{"formula": "CeNa2Rb2S4", "sg": "C2/m, monoclinic", "xc": "ML-r2SCAN+rVV10", "gap to the next-higher conduction band [eV]": 0.09}
{"formula": "BaGa3O7Y", "sg": "Cmm2, orthorhombic", "xc": "ML-r2SCAN meta-GGA", "gap to the next-higher conduction band [eV]": 1.62}
{"formula": "Hf3MoN8Sr3", "sg": "R-3m, rhombohedral", "xc": "ML-r2SCAN meta-GGA", "gap to the next-higher conduction band [eV]": 0.39}
{"formula": "Ca3AsN", "sg": "C2/m", "xc": "ML-r2SCAN+rVV10", "gap to the next-higher conduction band [eV]": 0.34}
{"formula": "AgAsCa", "sg": "Pnma, orthorhombic", "xc": "ML-r2SCAN meta-GGA", "gap to the next-higher conduction band [eV]": 0.37}
{"formula": "Cs2FrI3O18P12", "sg": "P-1, triclinic", "xc": "ML-r2SCAN+rVV10", "gap to the next-higher conduction band [eV]": 0.11}
{"formula": "At4ClRb5", "sg": "Immm, orthorhombic", "xc": "ML-r2SCAN+rVV10", "gap to the next-higher conduction band [eV]": 1.03}
{"formula": "Bi2KTe4", "sg": "P1, triclinic", "xc": "ML-r2SCAN+rVV10", "gap to the next-higher conduction band [eV]": 0.35}
{"formula": "C10H16CaCuO10", "sg": "P-1, triclinic", "xc": "ML-r2SCAN+rVV10", "gap to the next-higher conduction band [eV]": 0.88}
{"formula": "NSbSr3", "sg": "Pnma, orthorhombic", "xc": "ML-r2SCAN+rVV10", "gap to the next-higher conduction band [eV]": 0.01}
{"formula": "MgH15C11NCl3O7", "sg": "Cc, monoclinic", "xc": "ML-r2SCAN+rVV10", "gap to the next-higher conduction band [eV]": 0.03}
{"formula": "F7KP2", "sg": "P2_1/c, monoclinic", "xc": "ML-r2SCAN+rVV10", "gap to the next-higher conduction band [eV]": 0.01}